Note: every value here is a machine-learned estimate of the named method's result; none was calculated or measured. Some random noise has been added.

With exchange and correlation described by ML-estimated DFT-r2SCAN, the bulk-to-interface segregation energy for one Cl atom in an interstitial position at the interface of SiGe(100) with an overlayer of Ti0.6Zn0.4O1.6 (remark: an idealized interface; a learned potential made the glass) is -3.9 eV.
Note on an interstitial Al atom at the boundary between Ge(110) and a film of Re (remark: an idealized interface): segregation energy (minimum dopant energy over interface sites minus its energy within the semiconductor) with ML-estimated DFT-r2SCAN is -3.4 eV.
Turning to a substitutional As atom at the Ge(111) face beneath a layer of Rh2Ge (Co2Si type) (remark: an idealized interface), the ML-estimated DFT-r2SCAN interfacial segregation energy (energy at the preferred interface site, taking the semiconductor interior as zero) amounts to -1.34 eV.
In this work, the interfacial segregation energy for an extra Mn atom between lattice sites at the junction of HfRu and Si(100) (remark: an idealized interface) at the ML-estimated DFT-r2SCAN level is -2.10 eV.
The ML-estimated DFT-r2SCAN value of the interface segregation energy for the Zn interstitial located at the Si(100)/HfO2 boundary (remark: an idealized interface; a learned potential made the glass) is -2.4 eV.
As for a single In atom replacing Si in the interfacial region of Pb/Si(100) (remark: an idealized interface), the interfacial segregation energy with ML-estimated DFT-r2SCAN comes out at -1.3 eV.
Our ML-estimated DFT-r2SCAN estimate of the segregation energy (minimum dopant energy over interface sites minus its energy within the semiconductor) for an interstitial B atom at the interface of HfMo2 (relaxed from COD 1522747) on Si(100) (remark: an idealized interface) is -3.44 eV.
The short answer is that the ML-estimated DFT-r2SCAN bulk-to-interface transfer energy (dopant energy at the best interface site minus that in the semiconductor) for the Ti interstitial placed at the Zr2Si-on-Ge(111) interface (remark: an idealized interface) is -2.82 eV.
Note on the CoSi/Si(110) interface with one B atom in place of a host Si atom (remark: an idealized interface): dopant segregation energy (positive if the dopant prefers the semiconductor interior to every interface site) with ML-estimated DFT-r2SCAN is -0.5 eV.
The ML-estimated DFT-r2SCAN number for the dopant segregation energy (best interface site relative to the semiconductor interior, negative if the interface is preferred) of an interface between HfGe2 and Si(100) containing a single Mo interstitial (remark: an idealized interface) is about -1.5 eV.
The entry for an extra vanadium atom between lattice sites where HfH2 meets Si(111) (remark: an idealized interface) records the ML-estimated DFT-r2SCAN segregation energy (energy change on moving the dopant from inside the semiconductor to its most stable interface site) as -2.8 eV.
